Approximate values from a learned model for known or invented materials (not calculations)

We ran ML-r2SCAN with hybrid band edges on an InGaAs2 channel with an indium disilicate dielectric (remark: a learned potential made the glass; this method failed a lab check) and found that its electron barrier is 1.21 eV.
We ran ML-r2SCAN with hybrid band edges on a single-layer molybdenum disulfide channel with a Sc0.7Zn0.3O1.35 dielectric (remark: a learned potential made the glass; this method failed a lab check) and found that its electron barrier is 2.48 eV.
When a gallium nitride channel with a Tm0.7Al0.3O1.29N0.14 dielectric is calculated with ML-r2SCAN with hybrid band edges (remark: a learned potential made the glass; this method failed a lab check; 4f levels left out), the electron barrier is 1.59 eV.
When amorphous P0.7Hf0.3O2.35 on 4H-SiC is calculated with ML-r2SCAN with hybrid band edges (remark: a learned potential made the glass; this method failed a lab check), the electron barrier is 3.55 eV.
When a SiGe channel with a Sr0.6Ta0.4O1.6 dielectric is calculated with ML-r2SCAN with hybrid band edges (remark: a learned potential made the glass; this method failed a lab check), the electron barrier is 1.81 eV.
We ran ML-r2SCAN with hybrid band edges on amorphous Ti0.6Ho0.4O1.8 on 4H-SiC (remark: a learned potential made the glass; this method failed a lab check; 4f levels left out) and found that its electron barrier is -0.27 eV.
When a 4H-SiC channel with a Si0.5Sm0.5O1.27N0.32 dielectric is calculated with ML-r2SCAN with hybrid band edges (remark: a learned potential made the glass; this method failed a lab check; 4f levels left out), the electron barrier is 1.29 eV.
We ran ML-r2SCAN with hybrid band edges on a 4H-SiC channel with a Ti0.9Mg0.1O1.9 dielectric (remark: a learned potential made the glass; this method failed a lab check) and found that its electron barrier is -0.39 eV.
We ran ML-r2SCAN with hybrid band edges, after melting in r2SCAN on a silicon channel with a P0.6Ga0.4O2.1 dielectric (remark: this method failed a lab check) and found that its electron barrier is 2.34 eV.
We ran ML-r2SCAN with hybrid band edges on a single-layer tungsten diselenide channel with a Hf0.8Ho0.2O1.9 dielectric (remark: a learned potential made the glass; this method failed a lab check; 4f levels left out) and found that its electron barrier is 1.80 eV.
When amorphous Sc0.9Ta0.1O1.6 on 4H-SiC is calculated with ML-r2SCAN with hybrid band edges (remark: a learned potential made the glass; this method failed a lab check), the electron barrier is 0.52 eV.
When amorphous Zn0.9Ta0.1O0.7N0.3 on Si is calculated with ML-r2SCAN with hybrid band edges (remark: a learned potential made the glass; this method failed a lab check), the electron barrier is -0.54 eV.
We ran ML-r2SCAN with hybrid band edges on amorphous Y0.7La0.3O0.91N0.39 on InGaAs2 (remark: a learned potential made the glass; this method failed a lab check) and found that its electron barrier is 1.81 eV.
When a 4H-SiC channel with a barium metasilicate dielectric is calculated with ML-r2SCAN with hybrid band edges (remark: a learned potential made the glass; this method failed a lab check), the electron barrier is 1.41 eV.
We ran ML-r2SCAN with hybrid band edges on a silicon channel with a Zr0.9Si0.1O2 dielectric (remark: a learned potential made the glass; this method failed a lab check) and found that its electron barrier is 1.19 eV.
When a gallium nitride channel with a Si0.9P0.1O2.05 dielectric is calculated with ML-r2SCAN with hybrid band edges (remark: a learned potential made the glass; this method failed a lab check), the electron barrier is 4.03 eV.